{"compound": "interface between PdCoO2 and ZnS (110)", "method": "ML-r2SCAN with HSE06 band edges", "remark": "this method failed a lab check", "n-SBH [eV]": 2.08}
{"compound": "interface between Ti3AlC2 and diamond (001)", "method": "ML-r2SCAN with HSE06 band edges", "remark": "this method failed a lab check", "n-SBH [eV]": 3.98}
{"compound": "PtAl2 on N-terminated diamond(111)", "method": "ML-r2SCAN with HSE06 band edges", "remark": "this method failed a lab check", "n-SBH [eV]": 0.93}
{"compound": "interface between CoSi and β-Ga2O3 (-201)", "method": "ML-r2SCAN with HSE06 band edges", "remark": "this method failed a lab check", "n-SBH [eV]": -0.04}
{"compound": "interface between TiAl3 and Si (001), with In segregated at the interface", "method": "ML-r2SCAN with HSE06 band edges", "remark": "this method failed a lab check", "n-SBH [eV]": 0.39}
{"compound": "interface between ScH2 and CdS (0001)", "method": "ML-r2SCAN with HSE06 band edges", "remark": "this method failed a lab check", "n-SBH [eV]": -0.19}
{"compound": "interface between CuAl and N-terminated diamond (001)", "method": "ML-r2SCAN with HSE06 band edges", "remark": "this method failed a lab check", "n-SBH [eV]": 3.30}
{"compound": "interface between HfMo2 and SiGe (110)", "method": "ML-r2SCAN with HSE06 band edges", "remark": "this method failed a lab check", "n-SBH [eV]": 0.54}
{"compound": "interface between Hf5Si3 and Si (110), with La segregated at the interface", "method": "ML-r2SCAN with HSE06 band edges", "remark": "this method failed a lab check", "n-SBH [eV]": 0.35}
{"compound": "interface between YGa2 and GaN (10-10)", "method": "ML-r2SCAN with HSE06 band edges", "remark": "this method failed a lab check", "n-SBH [eV]": 0.89}
{"compound": "YNi on Si(110)", "method": "ML-r2SCAN with HSE06 band edges", "remark": "this method failed a lab check", "n-SBH [eV]": 0.42}
{"compound": "interface between Pt5Ga3 and α-Ga2O3 (0001)", "method": "ML-r2SCAN with HSE06 band edges", "remark": "this method failed a lab check", "n-SBH [eV]": 1.23}